The ML-estimated Debye temperature of IrK (P2_1, no. 4) (room temperature) is 149 K.
ML-estimated thermal conductivity κ [FeBrSe] = 3.65 W/(m K)